Machine-learning estimates, not calculations

ML-estimated HSE06 gives C on O's site next to interstitial H in HfSiO4 (I41/amd) (remark: shallow levels aren't counted) a trap level Et − Ev (+/3+) of 2.34 eV. ML-estimated HSE06 predicts that B on Al's site next to a vacancy of Al in theta-Al2O3 (C2/m) (remark: shallow levels aren't counted) has a trap level Et − Ev (2-/-) of 1.95 eV. ML-predicted HSE06 gives Cu on Ga's site next to Ge on Ga's site in zinc-blende GaAs (F-43m) (remark: shallow levels aren't counted) an acceptor ionization energy (-/0) of 0.26 eV. ML-HSE06 gives Sn on Ge's site next to interstitial Mn in zinc-blende SiGe (F-43m) (an ordered alloy) (remark: shallow levels aren't counted) a trap level Et − Ev (+/2+) of 0.19 eV.